# Predictions of a model fitted to DFT for known or invented materials

CoV on amorphous ZrO2 with 2 O/nm² between them by ML-r²SCAN (remark: a learned potential made the glass; this method failed a lab check) => effective gate work function φ_m,eff 4.11 eV
crystalline CuIr/ZrO2 interface, with 7 O/nm² at the interface by ML-r²SCAN (remark: a learned potential made the glass; this method failed a lab check) => effective gate work function φ_m,eff 5.81 eV